a-SiO2/(Ta,W)O_x/a-HfO2 (Ta:W = 75:25 in the interlayer) | ML-r2SCAN (remark: a learned potential made the glass; this method failed a lab check; the HfO2 is largely crystalline) | gate threshold voltage shift -0.226 V
Dy2O3(110) [Ia-3]/InSb(110) [F-43m] | ML-r2SCAN+rVV10 (remark: this method failed a lab check) | work of separation 0.48 J/m2
Co(0001)–ZrS2 monolayer interface | ML-r2SCAN+rVV10 | work of adhesion W_adh for rigid separation 1.44 J/m2
Hf (P6/mmm), dilute Mn solute | ML-r2SCAN | heat of solution ΔH_sol from the pure element 0.48 eV